Estimates, from a fitted model

Columns: ML-estimated c-axis lattice constant [nm]; ML-estimated elastic modulus [GPa]; ML-estimated shear modulus [GPa]
Ge<sub>0.99</sub>Rh<sub>0.01</sub>O<sub>2</sub> (P3<sub>1</sub>21, trigonal): 0.614 67 27.7
Dy<sub>2</sub>Ba<sub>3</sub>S<sub>5</sub>Cl<sub>2</sub> (I4/mmm, tetragonal): 2.369 65 25.7
GeY<sub>4</sub>Se<sub>7</sub> (P-3m1, trigonal): 0.809 76 29.8
TlCsCl<sub>4</sub> (I4<sub>1</sub>/a, tetragonal): 1.385 11 4.32
CuRbK<sub>2</sub>F<sub>5</sub> (P4/mbm, tetragonal): 0.752 43 16.3
SrCu<sub>2</sub>As<sub>1.9</sub>Sb<sub>0.1</sub> (I4/mmm, tetragonal): 1.110 76 28.5
IrSr<sub>3</sub>BaO<sub>6</sub> (R-3c, rhombohedral): 1.342 130 47.5
Ba<sub>3</sub>Cl<sub>2</sub>Se<sub>5</sub>Tm<sub>2</sub> (I4/mmm, tetragonal): 2.417 59 23.5